Estimates, from a fitted model

The ML-estimated hardness of Sn2BSe is 286 HV.
The ML-estimated hardness of Ni2Si0.9O0.1 is 672 HV.
The ML-estimated hardness of Cu2SB (P63/mmc) is 284 HV.